{"compound": "Y4Ru3O", "space_group": "P4/nmm, #129", "method": "ML-DFT (PBEsol)", "bulk modulus K [GPa]": 122}
{"compound": "Hf2ReMn", "space_group": "P4/mmm, #123", "method": "ML-r2SCAN+rVV10", "bulk modulus K [GPa]": 142}
{"compound": "Mn3VTe4", "space_group": "P6_3/mmc, #194", "method": "ML-r2SCAN+rVV10", "bulk modulus K [GPa]": 58}
{"compound": "Sr2Ca3Sn5P6N4", "space_group": "I-42d", "method": "ML-r2SCAN meta-GGA", "bulk modulus K [GPa]": 61}
{"compound": "C10H7Cu3F2P2S", "space_group": "C2/m, #12", "method": "ML-r2SCAN+rVV10", "bulk modulus K [GPa]": 19.8}
{"compound": "Co2PtSn", "space_group": "C2, #5", "method": "ML-r2SCAN meta-GGA", "bulk modulus K [GPa]": 166}
{"compound": "Ta7BiP", "space_group": "Pmmn, #59", "method": "ML-r2SCAN meta-GGA", "bulk modulus K [GPa]": 123}
{"compound": "Ti2CrRu", "space_group": "P6_3/mmc, #194", "method": "ML-DFT (PBEsol)", "bulk modulus K [GPa]": 194}